# Estimates from a network trained on simulations for known or invented materials (not first-principles results)

[ML-r2SCAN] RaTa2Cu2Si12Pt13 (space group F-43m), (210) slab: work function = 4.30 eV
[ML-r2SCAN] YV31C31H (space group C2/m), Y/C site exchange, charge: 0: formation energy of a pair of neighbouring anti-site defects = 7.93 eV